Output of a DFT surrogate for known or invented materials (not first-principles results).

Calculations on β-Ga2O3/β-Al1.5Ga0.5O3 on β-Ga2O3(010) with an ML model of a dielectric-dependent hybrid + spin-orbit coupling (remark: this method failed a lab check) yield a conduction band offset (β-Al₁.₅Ga₀.₅O₃ relative to β-Ga₂O₃) of 1.46 eV.
With ML-r²SCAN+rVV10, we obtain for a film of iron(110) on Ta-terminated ditantalum nitride (0001) (remark: this method failed a lab check) an interfacial work of separation of 5.54 J m-2.
With ML-r²SCAN, we obtain for Ru alloyed with Ca (T = 550 K) a ΔG_seg at grain boundaries of -1.16 eV.
With ML-r²SCAN+rVV10 with HSE06 band edges, we obtain for Se on As's site in Rb3BAs2 (space group C2/c) (remark: further charges may be stable) a transition level ε(0/+) measured from the VBM of 1.57 eV.
With ML-HSE06, we obtain for Zn₃BeB₆O₁₃ (space group R3m, No. 160) an estimated bandgap of 6.38 eV.
Calculations on Hg₃O₂I₂ (space group C2/m, No. 12) with ML-r²SCAN+rVV10 yield a formation energy of -0.42 eV atom⁻¹.
With ML-r²SCAN, we obtain for Al₂AsP (space group P4̄m2, No. 115) a static dielectric constant κ of 9.9.
Calculations on amorphous 63.7SiO₂–25Al₂O₃–11.2TiO₂ (mol%) with an ML model of a learned potential yield a specific mass of 2.46 g cm⁻³.
Calculations on cadmium-site lithium in Cd₂AuAlSe₄ (space group Cmm2, No. 35) with ML-r²SCAN with HSE06 band edges (remark: further charges may be stable) yield a transition level ε(−/0) measured from the VBM of 0.15 eV.
Calculations on PoTeI₄ (space group C2/m, No. 12) with ML-r²SCAN+rVV10 yield an estimated bandgap of 1.18 eV.
With ML-r²SCAN with hybrid band edges, we obtain for amorphous B₀.₆As₀.₄O₁.₉ on 1L-WSe₂ (remark: a learned potential made the glass; this method failed a lab check) a conduction band discontinuity (B₀.₆As₀.₄O₁.₉ relative to WSe₂) of 1.13 eV.
With ML-r²SCAN, we obtain for a-Sb₂₄Sr₁₅Si₆₁ (remark: a learned potential made the glass) an εs of 17.7.
Calculations on a-SiO₂/(Mo,W)Ox/a-HfO₂ (Mo:W = 50:50 in the interlayer) with ML-r²SCAN (remark: a learned potential made the glass; this method failed a lab check; the HfO2 is largely crystalline) yield a ΔVT of -0.217 V.
Calculations on Zn₂IrNi (space group Cmcm, No. 63) with ML-r²SCAN yield an ωp of 4.74 eV.
With ML-r²SCAN+rVV10, we obtain for NaIO₂ (space group Imm2, No. 44) an electron effective mass of 0.67 m0.
Calculations on Ir on Ga's site in Ga2SiSe (space group I-42d) with ML-HSE06 (remark: further charges may be stable) yield a transition level ε(−/0) measured from the VBM of 0.94 eV.